ML estimates for possibly hypothetical materials:

Compound	Symmetry	System	Method	Remark	Result
AuAl₂(111)/1L Bi₂Te₃	-	-	ML-r2SCAN+rVV10 with HSE06 band edges	this method failed a lab check	electron barrier -0.87 eV
LiY6AmO10	Pnma	-	ML-r2SCAN meta-GGA	without LO-TO splitting	highest zone-center phonon frequency 610 cm-1
I4/mmm SnF4(001) on Pm-3m BaSnO3(110), fit 3	-	-	ML-r2SCAN+rVV10	this method failed a lab check	work of separation 1.09 J/m²
ZnB₃As₃Se	R3m, No. 160	-	ML-r2SCAN meta-GGA	-	electronic permittivity by r2SCAN 9.6
barium metaantimonate (BaSb₂O₆)	P3̄1m, No. 162	W atom occupying a Sb lattice site	ML-r2SCAN with HSE06 band edges	further charges may be stable	transition level above valence band (+1/0) 3.63 eV
TlCrMo2O8	Pnma	at 300 K	ML-r2SCAN+U	-	isotopically pure lattice thermal conductivity 1.05 W/(m K)
71.8ZrO₂-10.5Ta₂O₅-17.7TiO₂ glass (mol%)	-	-	ML-r2SCAN with HSE06's shift	a learned potential made the glass; this method failed a lab check	predicted Tauc gap 4.48 eV
HfZrGa2	Cmcm	-	ML-r2SCAN, quasi-harmonic to first order	-	mean linear thermal expansion at 300 K by r2SCAN 8.8 10⁻⁶/K